# ML estimates (not calculations)

According to ML-DFT-r2SCAN, La3TiMn3Ga12Cu3 in Imm2 has an estimated bandgap of 0.00 eV.